Calculated results with some random noise added

Calculations on C on N's site next to C on Si's site in beta-Si3N4 (space group P63/m) with approximate DFT-HSE06 yield a transition level above valence band (+2/+1) of -0.21 eV.